Machine-learning estimates, not calculations

* SiC (F-43m), Na_Si bound to a nearest-neighbour Si vacancy [+1], 3C: ML-predicted r2SCAN migration barrier 5.34 eV